{"compound": "As3 Be2 O11 Y1", "space_group": "C2/c", "method": "ML-r2SCAN", "mean electron effective mass [electron masses]": 0.6}
{"compound": "La5Al2V3Co4O22", "space_group": "I41/amd", "method": "ML-r²SCAN+U", "mean electron effective mass [electron masses]": 7}
{"compound": "Cl1 Cs2 F3 Pd1", "space_group": "Amm2", "method": "ML-r2SCAN", "mean electron effective mass [electron masses]": 2.7}
{"compound": "AlTaO4", "space_group": "P2/c", "method": "ML-r2SCAN", "mean electron effective mass [electron masses]": 1.5}
{"compound": "C₁₂H₁₅Cl₂CoN₄O", "space_group": "P-1", "method": "ML-r²SCAN+rVV10", "mean electron effective mass [electron masses]": 14}
{"compound": "Co2ScSbO6", "space_group": "R3", "method": "ML-r²SCAN+U+rVV10", "mean electron effective mass [electron masses]": 0.5}
{"compound": "ordered CsSn₀.₅Ge₀.₅Te₂", "space_group": "P2₁/c", "method": "ML-HSE06 with spin-orbit coupling where it matters, over all directions", "mean electron effective mass [electron masses]": 0.8}
{"compound": "InMo2O7F", "space_group": "P2/c", "method": "ML-r2SCAN", "mean electron effective mass [electron masses]": 2.2}
{"compound": "Lu2 Mn1 O4", "space_group": "Pbca", "method": "ML-r²SCAN+U", "mean electron effective mass [electron masses]": 0.5}
{"compound": "Ba3 Hf2 O9 Zr1", "space_group": "P-3m1", "method": "ML-r2SCAN", "mean electron effective mass [electron masses]": 0.6}
{"compound": "Br5 Rb2 Tl1", "space_group": "I4mm", "method": "ML-r²SCAN+rVV10", "mean electron effective mass [electron masses]": 0.5}
{"compound": "Sr2CaScFeO6", "space_group": "P-1", "method": "ML-r²SCAN+U", "mean electron effective mass [electron masses]": 19}
{"compound": "Co1 O3 Sb1", "space_group": "P2₁/m", "method": "ML-r2SCAN", "mean electron effective mass [electron masses]": 2.3}
{"compound": "Cl2 Cs3 I6 Te2 Zr1", "space_group": "Cmcm", "method": "ML-r²SCAN+rVV10", "mean electron effective mass [electron masses]": 1.6}
{"compound": "PtOF2", "space_group": "Pca21", "method": "ML-r²SCAN+rVV10", "mean electron effective mass [electron masses]": 2.1}
{"compound": "K3Sc(AlO3)2", "space_group": "P-3m1", "method": "ML-r2SCAN", "mean electron effective mass [electron masses]": 0.6}